These calculated values have been blurred a little, so none is exact

Task: estimate the approximate HSE06 result for a complex of a P_C substitution and an O_i interstitial in 4H-SiC [P63mc].
Answer: binding energy with pair and constituents neutral 0.24 eV